The (112̄6) facet of Na₆LiSc₁₄P₇Se₁₄ [R3̄, No. 148] was studied in ML-r2SCAN, where its IP equals 4.66 eV.

Within ML-r2SCAN+rVV10, the (101̄) facet of KLi₂LaS₃ [P2₁/m, No. 11] is found to have an IP of 4.78 eV.

Within ML-r2SCAN+rVV10, the (110) facet of Ag₃V₂Si₃N₆ [I4̄3m, No. 217] is found to have an IP of 4.60 eV.

The (101̄) facet of Rb₅ZnGeBr₃ [C2/c, No. 15] was studied in ML-r2SCAN+D4, where its IP equals 2.28 eV.

The (010) facet of Sr₂AuRhO₆ [C2/m, No. 12] was studied in ML-r2SCAN, where its IP equals 4.51 eV.

Within ML-r2SCAN+rVV10, the (001) facet of TiS₃ [P2₁/m, No. 11] is found to have an IP of 5.62 eV.

Within ML-r2SCAN, the (110) surface of K2GeTe3 [P-1] is found to have an IP of 4.61 eV.

Within ML-r2SCAN+rVV10, the (010) facet of Li₃CoFeS₄ [Cm, No. 8] is found to have an IP of 5.14 eV.

The (001) surface of HgZnScAlS5 [P21/m] was studied in ML-r2SCAN+rVV10, where its IP equals 6.33 eV.

Within ML-r2SCAN+rVV10, the (310) facet of YSi₂C₂N [Cmc2₁, No. 36] is found to have an IP of 4.50 eV.

The (010) surface of CsLaCdTe3 [Cmcm] was studied in ML-r2SCAN+rVV10, where its IP equals 3.35 eV.

Within ML-r2SCAN, the (110) facet of SiB₄CO₆ [F4̄3m, No. 216] is found to have an IP of 6.71 eV.

Within ML-r2SCAN+rVV10, the (0001) facet of Sr₃V₂S₈ [R3̄m, No. 166] is found to have an IP of 4.44 eV.

The (010) facet of Ba₂Si₅N₈ [Pmn2₁, No. 31] was studied in ML-r2SCAN+rVV10, where its IP equals 3.41 eV.

The (100) facet of Ca₂ScSbO₆ [Imm2, No. 44] was studied in ML-r2SCAN, where its IP equals 6.09 eV.

The (110) facet of Ra₃ZrSc₄O₁₁ [P4₂/mnm, No. 136] was studied in ML-r2SCAN, where its IP equals 4.88 eV.